Predictions of a model fitted to DFT for known or invented materials.

ML-r²SCAN+rVV10 predicts that CuPd(110) on W5Si3(101) (W5Si3 structure) (remark: this method failed a lab check) has a work of separation of 3.94 J/m².

ML-r²SCAN+rVV10 predicts that Ag(111) on YTaO4(−111) (M′-fergusonite structure) (remark: this method failed a lab check) has a work of separation of 0.60 J/m².

ML-r²SCAN+rVV10 gives Cu(001) on C-ended Ti3AlC(111) (antiperovskite structure) (remark: this method failed a lab check) a work of separation of 3.69 J/m².

ML-r²SCAN+rVV10 gives Cu(001)/HfSi₂(101) (remark: this method failed a lab check) a work of separation of 3.06 J/m².